Estimated by a model fitted to DFT

compound, symmetry, case, theory, remark, result
3C-SiC, F-43m, Au on C's site next to Cl on C's site, estimated DFT-HSE06, -, Eb (energy released on pairing) for EF at the VBM -0.46 eV
AlN, -, Hf on the Al site adjacent to Mn on the Al site, ML-DFT-HSE06, shallow levels aren't counted, trap level Et − Ev (+2/+3) 0 eV
Si, -, O substitutional adjacent to a Li interstitial, ML-estimated DFT-HSE06, shallow levels aren't counted, trap level Et − Ev (0/+1) 0.65 eV
beta-Ga2O3, -, O vacancy adjacent to a Li interstitial, ML-estimated DFT-HSE06, -, Eb (energy released on pairing) for EF at the CBM 0.17 eV
diamond (C), -, Cd substitutional adjacent to a Ga substitutional, ML-predicted DFT-HSE06, shallow levels aren't counted, trap level Et − Ev (-2/-1) 4.89 eV
2H-WS2, -, Ge on the W site adjacent to a Ni interstitial, estimated DFT-HSE06, -, Eb (energy released on pairing) for Ge_W′ + Ni_i• -> (Ge_W–Ni_i)× 0.93 eV
β-Si3N4, P63/m, In on Si's site next to Zr on Si's site, ML-DFT-HSE06, shallow levels aren't counted, trap level Et − Ev (0/+1) 0.09 eV
LiTaO3, R3c, "diffusion of interstitial Br, rhombohedral, singly negative", ML-DFT-HSE06, -, migration barrier 1 eV
MgO, Fm-3m, Re on Mg's site next to Ti on Mg's site, ML-predicted DFT-HSE06, -, Eb (energy released on pairing) for EF at the CBM 0.62 eV
monoclinic HfO2, P2_1/c, Ta on the Hf site adjacent to a Co interstitial, estimated DFT-HSE06, -, Eb (energy released on pairing) for Ta_Hf• + Co_i••• -> (Ta_Hf–Co_i)•••• -0.56 eV
GaN, -, Fe on the Ga site adjacent to Y on the Ga site, ML-predicted DFT-HSE06, -, Eb (energy released on pairing) for Fe_Ga× + Y_Ga× -> (Fe_Ga–Y_Ga)× 0.07 eV
Si2N2O, Cmc2_1, Be on the Si site adjacent to a N-on-O antisite defect, ML-DFT-HSE06, shallow levels aren't counted, trap level Et − Ev (-2/-1) 2.83 eV
ordered Si0.5Ge0.5, F-43m, "diffusion of interstitial C, ordered zinc-blende, singly negative", estimated DFT-r2SCAN, -, migration barrier 0.74 eV
CuAu-I ordered InGaAs2, P-4m2, "Li on Ga's site next to Ti on Ga's site, an ordered alloy", ML-DFT-HSE06, -, Eb (energy released on pairing) for neutral defects 1.01 eV
CdTe, -, "diffusion of interstitial Br, singly negative", ML-estimated DFT-r2SCAN, -, migration barrier 0.9 eV
corundum (Al2O3), -, B on the Al site adjacent to Cl on the O site, estimated DFT-HSE06, -, Eb (energy released on pairing) for EF at midgap 1.22 eV